Estimates from a network trained on simulations for real and hypothetical materials (not simulated directly):

Crystal & Symmetry & System & Functional & Remark & Result \\
\hline
In0.375Ga0.625As0.8125Sb0.1875/Mg0.375Cd0.625S heterojunction (substrate: GaP(001)) & - & - & ML-HSE06 with spin–orbit coupling & this method failed a lab check & conduction band lineup (Cd0.625Mg0.375S measured from In0.375Ga0.625As0.8125Sb0.1875) 0.0 eV \\
Al2BaP2O7 & #155 & - & ML-HSE06 & - & predicted band gap 5.9 eV \\
Ni2WU & #62 & - & ML-r2SCAN & - & free-carrier plasma frequency 2.0 eV \\
TiMn3Co8O16 & Imma & neutral O vacancy, O-rich & ML-r2SCAN+U & - & formation enthalpy 4.5 eV \\